Machine-learning estimates, not calculations

At the ML-estimated HSE06 level, As on Hf's site next to S on O's site in monoclinic HfO2 in P21/c shows a pair binding energy for a Fermi level at the host's own trapped hole's level of -0.88 eV. According to ML-estimated HSE06, a nearest-neighbor pair of interstitial Li and Mg on the Al site in sapphire (Al2O3) has a binding energy (attraction positive) for Mg_Al(-1) + Li_i(-1) → Mg_Al–Li_i(-2) of -0.08 eV. At the ML-HSE06 level, antimony in place of one gallium atom next to a Be_i interstitial in wurtzite GaN shows a binding energy for E_F pinned at the valence band's top of -1.9 eV. At the estimated HSE06 level, the Be_i-Co_i complex in diamond cubic Si shows a pair binding energy (Be_i(0) + Co_i(0) → Be_i–Co_i(0)) of 0.59 eV. According to surrogate HSE06, the Pd_Si-Fe_i complex in 4H-SiC has a binding energy for Pd_Si(-2) + Fe_i(0) → Pd_Si–Fe_i(-2) of 0.83 eV. According to ML-predicted HSE06, substitutional Be on the Zr sublattice paired with the Zr vacancy in monoclinic ZrO2 has an energy lowering upon pairing, Be_Zr(-2) + v_Zr(-2) → Be_Zr–v_Zr(-4) of 0.59 eV.